Estimates, from a fitted model

# ML-estimated band gap [eV]; ML-estimated Knoop hardness [HV]; ML-estimated Debye temperature [K]; ML-estimated coefficient of linear thermal expansion [×10⁻⁶ K⁻¹]; ML-estimated Young's modulus [GPa]
Bi2S5Sr2: 1.29 140 230 15.5 61
K4Zn6B3Mo12S18: 1.47 450 290 16.0 77
Cs6Zr2Ag3Bi3F26: 3.97 186 210 21.3 41.0
CoI2O7W: 2.65 476 260 14.4 74
Y0.99La0.01AsO4: 5.87 637 490 5.4 156
Rb3AlAs2S8: 2.40 127 180 29.2 20.9
Na2Hg3(GeSe4)2: 2.02 126 150 15.3 29.3
GeLi2Na2O4: 5.28 401 510 18.4 90
Ge0.2Te0.1Pb0.8Se0.9: 0.39 81 170 18.0 49.6
Ag2KSbSe4: 1.63 103 150 19.8 26.4
K0.05Rb0.95I: 5.82 9.8 110 41.9 12.9
NbO6Pb2Y: 3.06 474 320 7.6 122
Li0.25Ag1.55Se: 0.69 57 160 22.3 37.4
DyFeTe3 (Pnma, no. 62): 0.14 215 190 14.6 61
O4S3Yb4 (Amm2, no. 38): 2.36 545 290 13.0 111
Cs0.68Rb0.12Ni1.6SeS (I4/m): 0.88 228 170 23.3 37.0
GdCoO3: 1.27 1145 460 10.0 236
LuN12O24Tl5Zn2: 2.82 148 220 23.1 35.7
BeCaS4Sn: 2.65 275 290 11.5 53
AlP2S6: 2.89 177 220 17.3 21.7
FeGd6O8Se4Y: 1.82 560 320 10.5 129
Mn2O2S2Sr2Zn (I4/mmm, no. 139): 2.09 408 300 15.0 103
CaN4Sr2W: 2.48 637 340 10.9 108
Li0.82Cu0.18GaO2: 3.18 632 520 10.5 129